ML-r2SCAN predicts that trigonal Y2BaZn3 (P-3m1, #164) has a shear modulus of elasticity of 26.6 GPa.

ML-r2SCAN predicts that tetragonal Sc14Al2Cu9Ru9Pt12 (P-4m2, #115) has a shear modulus of elasticity of 72 GPa.